Estimates for ideal, clean interfaces

| compound | method | remark | result |
|---|---|---|---|
| orthorhombic Hf₃AlN(010) on tetragonal Cu₂ZnGeS₄(110) | surrogate r2SCAN+rVV10 | this method failed a lab check: work of separation | separation work 3.04 J/m² |
| hexagonal Ti₅Si₃(101̄0) on γ-Sr₂GeSe₄(100) | surrogate r2SCAN+rVV10 | this method failed a lab check: work of separation | separation work 2.26 J/m² |
| Pm-3m HfIr3(111) on P4/mmm MnAl(001) | surrogate r2SCAN+rVV10 | - | separation work 4.65 J/m² |
| tetragonal TiAl₃(001) on rock-salt GdSb(100) | surrogate r2SCAN+rVV10 | - | separation work 2.18 J/m² |
| hexagonal Mn₅Ge₃(101̄0) on cubic LaPb₃(100) | surrogate r2SCAN+rVV10 | - | separation work 1.68 J/m² |
| rhombohedral Zr₃O(0001) on TiSi₂(001) [Fddd] | surrogate r2SCAN+rVV10 | - | separation work 4.03 J/m² |
| tetragonal Ta₂Se(001) on rhombohedral LaCuO₂(112̄0) | surrogate r2SCAN+rVV10 | this method failed a lab check: work of separation | separation work 0.45 J/m² |
| bcc Na(100) on hexagonal Ti(0001) | surrogate r2SCAN+rVV10 | - | separation work 1.16 J/m² |
| CsCl-type TbZn(110) on cubic LaMg(110) | surrogate r2SCAN+rVV10 | - | separation work 1.86 J/m² |
| rhombohedral AgInO₂(011̄2) on chalcopyrite MgGeP₂(110) | surrogate r2SCAN+rVV10 | - | separation work 1.34 J/m² |
| hexagonal Tc(0001) on orthorhombic PtGe(101) | surrogate r2SCAN+rVV10 | - | separation work 3.63 J/m² |
| defect chalcopyrite ZnAl₂Se₄(001) on tetragonal Sr₂ZnN₂(001) | surrogate r2SCAN+rVV10 | - | separation work 1.51 J/m² |
| BeO(101̄0) (wurtzite type) with a Pt(001) overlayer | surrogate r2SCAN+rVV10 | this method failed a lab check: a work of adhesion's change between two substrates | ideal work of separation (W_sep) 0.86 J/m² |
| α-Ga(100) on cubic YB₁₂(111) | surrogate r2SCAN+rVV10 | - | separation work 2.69 J/m² |
| rhombohedral Ti₂O₃(112̄0) on wurtzite-derived Mg₂PN₃(100) | surrogate r2SCAN+rVV10 | this method failed a lab check: work of separation | separation work 1.2 J/m² |
| R-3m PdCoO2(01-12) on Fm-3m LaMg3(111) | surrogate r2SCAN+rVV10 | - | separation work 3.06 J/m² |
| hexagonal LaGa₂(101̄1) on tetragonal Co₂B(110) | surrogate r2SCAN+rVV10 | - | separation work 3.32 J/m² |
| hexagonal Ta₅N₆(0001) on monoclinic MgV₂O₆(101̄) | surrogate r2SCAN+rVV10 | this method failed a lab check: work of separation | separation work 2.76 J/m² |
| tetragonal Mo₂B(001) on tetragonal WSi₂(110) | surrogate r2SCAN+rVV10 | - | separation work 4.91 J/m² |
| tetragonal ZnP₂(001) on cubic SrSe(100) | surrogate r2SCAN+rVV10 | - | separation work 0.4 J/m² |
| tetragonal Ni₂B(110) on B20 PdGa(111) | surrogate r2SCAN+rVV10 | - | separation work 3.99 J/m² |
| orthorhombic CaSO₄(100) on orthorhombic KAuO₂(001) | surrogate r2SCAN+rVV10 | - | separation work 0.36 J/m² |
| fcc Th(111) on TiSi₂(010) [Fddd] | surrogate r2SCAN+rVV10 | - | separation work 2.7 J/m² |
| monoclinic Pd₇Se₂(101̄) on rock-salt SrPo(100) | surrogate r2SCAN+rVV10 | this method failed a lab check: work of separation | separation work 1.21 J/m² |